According to ML-r2SCAN meta-GGA, amorphous Sn60In40 oxide (remark: a learned potential made the glass) has a static k value of 15.3.
At the ML-r2SCAN meta-GGA level, zirconium titanium oxide glass (Ti/(Zr+Ti) = 0.25) (remark: a learned potential made the glass) shows a static k value of 25.1.